These calculated values have been blurred a little, so none is exact.

Going by approximate r2SCAN, the acceptor level (0/−1) above E_v for Sc on Si's site next to Sc on Si's site in 4H-SiC (P63mc) should be 0.13 eV.
Q: What is the approximate r2SCAN triple donor level (+3/+2) above E_v for N_i in wurtzite AlN? A: about -0.5 eV.
Approximate HSE06 predicts the donor level (+1/0) above E_v for the Ga_Si-C_i complex in Si-I (remark: the host may rearrange around Ga_Si–C_i(+1)) to be 0.41 eV.
With the approximate HSE06 functional, the transition level (−2/−4) above E_v for Ca on Zr's site next to Ca on Zr's site in monoclinic ZrO2 (P21/c) (remark: the host may rearrange around Ca_Zr–Ca_Zr(-2)) works out to 2.19 eV.
Applied to the N_O-Si_Ge complex in rutile GeO2 (P42/mnm) (remark: N_O–Si_Ge(+5) may not be converged; N_O–Si_Ge(+4) has rearranged away from the named sites), approximate HSE06 gives the transition level (+5/+4) above E_v as about 0.66 eV.
Entry for the Zn_Al-Zn_Al complex in alpha-Al2O3 (R-3c): approximate HSE06 double acceptor level (−1/−2) above E_v = about 1.42 eV.
The approximate HSE06 prediction for the transition level (−2/−4) above E_v of the Mg_Hf-Mg_Hf complex in ordered Hf0.5Zr0.5O2 (Pc, compositionally ordered alloy) (remark: the host may rearrange around Mg_Hf–Mg_Hf(-2); Mg_Hf–Mg_Hf(-4) can rearrange into a lower defect; Mg_Hf–Mg_Hf(-4) may not be converged) is about 2.0 eV.
For reference, the approximate PBE0 donor level (+1/0) above E_v for Si_Zr in m-ZrO2 is about 0.40 eV.
Result for the Cl_O-N_O complex in monoclinic ZrO2 (remark: Cl_O–N_O(+6) may not be converged; Cl_O–N_O(+5) may not be converged), approximate PBE0 level, transition level (+6/+5) above E_v: about 1.45 eV.
Checked the approximate r2SCAN double donor level (+2/+1) above E_v for As on B's site next to Si on B's site in cubic BAs (F-43m) and got 0.91 eV.
Within approximate HSE06, the transition level (+2/−1) above E_v for the Li_Ga-P_N complex in wurtzite GaN (P63mc) (remark: Li_Ga–P_N(+2) can rearrange into a lower defect; Li_Ga–P_N can rearrange into a lower defect) comes to 1.31 eV.
